Estimates, from a fitted model

For each compound: ML-estimated band gap energy [eV]; ML-estimated melting point [kelvin]; ML-estimated static permittivity; ML-estimated bulk modulus [GPa]; ML-estimated volume per atom [Å³]
Cd3In11AgS20: 2.0 1295 14 69 22.9
Mo0.98Nb0.02Se2: 1.4 1525 14 45.5 20.1
RbS3ScZn: 2.7 1446 13 38.5 23.5
CsPS6: 2.9 673 6.7 12.3 27.4
DyGaS3: 2.7 1393 13 64 21.9
Zn0.04Cd0.96Te: 1.5 1283 10 41.4 33.0
Al0.1In0.9As: 0.62 1175 15 61 27.3
InAs0.77Sb0.23: 0.21 1028 16 56 29.2